Properties predicted by machine learning for real and hypothetical materials (not calculations).

CdSeTe (Te fraction 0.25)–MgSTe (Te fraction 0.5625) heterointerface on InAs₀.₈₇₅P₀.₁₂₅(001)
functional: ML-HSE06+SOC
remark: this method failed a lab check
conduction band discontinuity ΔEc (positive if higher in MgS₀.₄₃₇₅Te₀.₅₆₂₅): 1.40 eV

In₀.₂₅Ga₀.₇₅As₀.₆₂₅Sb₀.₃₇₅–In₀.₁₈₇₅Al₀.₈₁₂₅As₀.₄₃₇₅Sb₀.₅₆₂₅ heterointerface on GaSb(001)
functional: ML-HSE06+SOC
remark: this method failed a lab check
conduction band discontinuity ΔEc (positive if higher in In₀.₁₈₇₅Al₀.₈₁₂₅As₀.₄₃₇₅Sb₀.₅₆₂₅): 0.92 eV